| compound | symmetry | functional | refractive index at long wavelengths |
|---|---|---|---|
| Pb2InAs3O11 | P4/mmm, #123 | ML-r²SCAN shifted to the HSE06 gap+SOC | 1.96 |
| BiYCo2O6 | C2/m, #12 | ML-r²SCAN shifted to the HSE06 gap+SOC | 2.44 |
| RhCaFrCl6 | P312, #149 | ML-r²SCAN+rVV10 shifted to the HSE06 gap | 1.75 |
| HfSc2Na2Se6 | C2/m, #12 | ML-r²SCAN+rVV10 shifted to the HSE06 gap | 2.58 |
| GeS2 | I2_13, #199 | ML-r²SCAN+rVV10 shifted to the HSE06 gap | 2.24 |
| FeVSc2O2F4 | P1, #1 | ML-r²SCAN+U shifted to the HSE06 gap | 1.90 |
| ZnC4N4H2Sn6 | Pbcn, #60 | ML-r²SCAN+rVV10 shifted to the HSE06 gap | 2.87 |
| C16H10Fe4O12S4 | P-1, #2 | ML-r²SCAN+rVV10 shifted to the HSE06 gap | 1.94 |
| CdAg2OBr2 | Cmc2_1, #36 | ML-r²SCAN+rVV10 shifted to the HSE06 gap | 2.14 |
| C6H8Se2Cl4As4Pd | C2/c | ML-r²SCAN+rVV10 shifted to the HSE06 gap | 2.25 |
| UNbO5 | P2221 | ML-r²SCAN+U shifted to the HSE06 gap | 2.18 |
| InKRb2Br4 | P2/m, #10 | ML-r²SCAN shifted to the HSE06 gap+SOC | 1.76 |
| Ca4As2O | P2_1/m, #11 | ML-r²SCAN+rVV10 shifted to the HSE06 gap | 2.69 |
| C16H12Mg2Sb8 | P-1 | ML-r²SCAN+rVV10 shifted to the HSE06 gap | 2.60 |
| GeS4 | P-4, #81 | ML-r²SCAN+rVV10 shifted to the HSE06 gap | 2.32 |
| Mo2TlLiO8 | P-1, #2 | ML-r²SCAN shifted to the HSE06 gap | 2.14 |
| Ba3W2O9 | R-3c | ML-r²SCAN shifted to the HSE06 gap | 2.03 |
| C19H15F3N2 | P-1, #2 | ML-r²SCAN+rVV10 shifted to the HSE06 gap | 1.81 |
| Bi2Ra3Ba3AsN | R3, #146 | ML-r²SCAN+rVV10 shifted to the HSE06 gap | 3.06 |
| Ga4Cd5Br15Cl6 | P-1, #2 | ML-r²SCAN+rVV10 shifted to the HSE06 gap | 1.88 |
| RuV2O10P2 | Fddd, #70 | ML-r²SCAN+U shifted to the HSE06 gap | 2.28 |
| Be3LaH9 | C222_1, #20 | ML-r²SCAN shifted to the HSE06 gap | 1.94 |
| C5H5N5O | P2_1/c, #14 | ML-r²SCAN+rVV10 shifted to the HSE06 gap | 1.80 |
| C15H17IrO3 | P21 | ML-r²SCAN+rVV10 shifted to the HSE06 gap | 1.84 |
| Nb2Ca2O7 | Cmcm, #63 | ML-r²SCAN shifted to the HSE06 gap | 2.08 |
| Ca9B2C4Br8 | Cmcm, #63 | ML-r²SCAN shifted to the HSE06 gap | 2.10 |
| Sr7B4S13 | C2/c | ML-r²SCAN+rVV10 shifted to the HSE06 gap | 2.15 |
| Mn2RhS4 | P4122 | ML-r²SCAN shifted to the HSE06 gap | 3.47 |
| GaOF | P4/nmm, #129 | ML-r²SCAN+U shifted to the HSE06 gap | 1.70 |
| Sn7Pd8Hf9 | F-43m, #216 | ML-r²SCAN shifted to the HSE06 gap | 4.40 |
| ThP2O6Cl2 | P-3m1, #164 | ML-r²SCAN+rVV10 shifted to the HSE06 gap | 1.68 |
| SrGa2O4 | Pmmn | ML-r²SCAN shifted to the HSE06 gap | 1.81 |